{"compound": "monoclinic CoF21Sn7Ta2", "space_group": "Cc", "method": "ML-r2SCAN and r2SCAN+rVV10", "electronic permittivity": 3.29}